Machine-learning estimates, not calculations

surrogate r2SCAN+rVV10 predicts that hexagonal SrPd$_5$(10$\bar{1}$0) grown on cubic ZrB$_{12}$(110) has a W$_{sep}$ of 3.68 J/m².